Estimated by a model fitted to DFT

Calculations on the nearest-neighbour pair of P at a site normally held by Si and Zn at a site normally held by Si in Si2N2O (Cmc21) with ML-estimated HSE06 (remark: shallow levels aren't counted) yield a 0/-1 level, VBM-referenced of 1.45 eV.
With ML-predicted HSE06, we obtain for an Al_In substitution paired with interstitial C in bixbyite In2O3 (remark: shallow levels aren't counted) a ε(+4/+2) above the valence band maximum of 1.83 eV.
With ML-HSE06, we obtain for the first-neighbour pair formed by O at a site normally held by Te and Zr on the Zn sublattice in ZnTe (F-43m) (remark: shallow levels aren't counted) a transition level for +2/0 relative to the VBM of 1.15 eV.
With ML-HSE06, we obtain for interstitial Li in the first coordination shell of a single Hf atom replacing O in monoclinic HfO2 (remark: shallow levels aren't counted) a +7/+5 ionization level above the VBM of 2.04 eV.
With estimated HSE06, we obtain for lithium in place of one hafnium atom paired with substitutional rhenium on the zirconium sublattice in HfZrO4 (Pc) (an ordered alloy) (remark: shallow levels aren't counted) a thermodynamic +2/0 level above the valence band of 1.06 eV.
With ML-estimated HSE06, we obtain for a F interstitial beside Fe at a Zn site in InGaZnO4 (P2/m) (an ordered alloy) (remark: shallow levels aren't counted) a transition level above valence band (+1/0) of 0.68 eV.
Calculations on Pd on the Ge sublattice next to the As_Ge substitutional defect in diamond-cubic Ge with estimated HSE06 (remark: shallow levels aren't counted) yield a thermodynamic charge transition level (+1/0) from the valence band of 0.19 eV.
Calculations on the first-neighbour pair formed by F occupying one Ca site and substitutional Sc on the Ca site in fluorite CaF2 with estimated HSE06 (remark: shallow levels aren't counted) yield a transition level above valence band (+2/+1) of 3.56 eV.